# Output of a DFT surrogate (not first-principles results)

Compound  Symmetry  Functional  Total integrated IR intensity [km/mol]
monoclinic Na3Li3Ce2Y4S12  P21/m  ML-DFT-r2SCAN  9518
rhombohedral titanium ruthenium arsenide (Ti2Ru3As2)  R3m  ML-DFT-r2SCAN  7616
AlInBi2Te4S2  I-4  ML-r²SCAN+rVV10 and r²SCAN  4157
orthorhombic AsPO4  Pnma  ML-r²SCAN+rVV10 and r²SCAN  5388
Ca2NCl  R-3m  ML-DFT-r2SCAN  2788
monoclinic Y4Te3S4  C2/m  ML-r²SCAN+rVV10 and r²SCAN  5095
BeHg3Te4  P213  ML-r²SCAN+rVV10 and r²SCAN  1755
monoclinic lanthanum lithium tin telluride (LaLiSnTe3)  P21/m  ML-r²SCAN+rVV10 and r²SCAN  2078
tetragonal Li8Ni8Sn7PbF56  I-4m2  ML-r²SCAN+U and HSE06  13528
orthorhombic francium nickel cobalt fluoride (FrNiCoF6)  Imma  ML-r²SCAN+rVV10 and HSE06  2533
tetragonal PbGe2O4  P42/mbc  ML-DFT-r2SCAN  6012
triclinic LaYbYHfSe6  P1  ML-DFT-r2SCAN  2931
monoclinic aluminum hafnium telluride (Al2Hf2Te7)  C2/c  ML-DFT-r2SCAN  2778
monoclinic barium gold oxide (Ba2Au2O3)  C2/m  ML-DFT-r2SCAN  2901
rhombohedral indium cobalt sulfide (InCoS3)  R-3  ML-r²SCAN+rVV10 and r²SCAN  953
rhombohedral SrZr(SO4)3  R3c  ML-DFT-r2SCAN  17209
orthorhombic RuOBr2  Immm  ML-r²SCAN+rVV10 and HSE06  7531
hexagonal magnesium chromium nitride (Mg3CrN3)  P63/mmc  ML-DFT-r2SCAN  6706
tetragonal lithium aluminum selenide (LiAlSe2)  I-42d  ML-DFT-r2SCAN  1321
triclinic Cs3In4Ge3O7  P1  ML-PBEsol+U  8721
Na3AlO3  P-1  ML-r²SCAN+U and HSE06  2660
rhombohedral ErCoTeO6  R3  ML-DFT-r2SCAN  6347
monoclinic LaSmSiO5  C2/m  ML-DFT-r2SCAN  6429
RuAsS  P21/c  ML-DFT-r2SCAN  1584